Approximate values: calculated results with some random noise added.

Approximate r2SCAN meta-GGA puts the ΔE for solute transfer (bulk GaN → bulk Al0.25Ga0.75N) for substitutional Se on the N site at the Al0.25Ga0.75N/GaN(0001) interface (2.85·10¹⁴ at./cm²) at about 0.2 eV.
At the approximate r2SCAN meta-GGA level, the minimum segregation energy for the Ru host with Al solute at T = 600 K is -0.4 eV.
Next is Hf migration by the vacancy mechanism in BN (F-43m, zinc-blende, on B's site, paired with a vacancy of B, charge -2), where approximate HSE06 hybrid DFT puts the energy barrier for three-dimensional migration at 5.1 eV.
The approximate r²SCAN+rVV10 with HSE06 band edges data give the p-type barrier height for I4/mcm Hf2Si(001) on Fm-3m BaSe(100) (remark: this method failed a lab check: a barrier's change between two metals on one substrate) as 2.4 eV.
For a system consisting of a TiSi2/CdSe (0001) stack (remark: this method failed a lab check: a barrier's change between two contacts on one III–V crystal; this method failed a lab check: a barrier's change between two nitrides or other such compounds on Si or Ge), the approximate r²SCAN with HSE06 band edges n-type barrier height is -0.3 eV.
What does approximate r²SCAN (Ansatz, on a learned potential's structure, mesh ang: 32) give for the segregation energy per point defect of a 4-fold supercell of the Σ11(113) grain boundary in copper with oxygen replacing the host atom at the most spacious site? 0.17 eV.
The entry for P in a void of the film (site 3, with 2 Ti, 2 Ge and 2 Si as neighbours) at a contact of amorphous Ti0.50(Si,Ge)0.50 on Si0.5Ge0.5, sample 17 records the approximate r²SCAN (VASP, unrelaxed, k points: 2) change in n-type Schottky barrier height as about -0.01 eV.
Modelling hexagonal TaSi2 (10-10) on top of trigonal Sc2C (01-11) with approximate r²SCAN+rVV10, one finds that the ideal work of separation is about 3.50 J/m^2.
Entry for Cu migration by the vacancy mechanism in Co (P63/mmc, hcp, on Co's site, paired with a vacancy of Co): approximate r2SCAN meta-GGA energy barrier for three-dimensional migration = about 1.0 eV.
Density functional theory with approximate r²SCAN+rVV10 puts the unrelaxed W_sep for a Zr (0001) contact to monolayer h-BN at 1.6 J/m^2.
In the case of Mo3Ca deposited on Al2O3 (remark: a learned potential made the glass), the rigid work of separation from approximate r2SCAN meta-GGA is about 2.1 J/m^2.
The relative energy E_rel on a lattice site in the 1st atomic plane of Si (main interface site taken as zero) for Ge on (110) Si with P substitution for either Ge or Si at the interface (1.59·10¹⁴ at./cm²), according to approximate r2SCAN meta-GGA, is 0.1 eV.
Based on approximate r²SCAN+rVV10 with HSE06 band edges, the valence band offset of WSe2 with respect to RuSb2 for hexagonal WSe2 (0001) grown on orthorhombic RuSb2 (010) is estimated at about 0.1 eV.
With approximate HSE06 hybrid DFT, the donor ionization energy (+1/0) for a Fe dopant on a Ga site paired with a Ca dopant on a Ga site (FeGa–CaGa) in beta-Ga2O3 (No. 12) is about 3.24 eV.
The short answer is that the approximate HSE06 hybrid DFT association energy (isolated defects minus complex) for neutral pair from neutral constituents for interstitial Cr paired with substitutional Ga (Cr_i–Ga_Si) in diamond cubic Si (No. 227) is about 1.4 eV.
